Surrogate-model predictions

Formula; Space group; Case; Theory; Remark; (0/1-) charge transition level above the VBM [eV]
C; Fd-3m; F on C's site next to Lu on C's site; estimated HSE06; shallow levels aren't counted; 3.23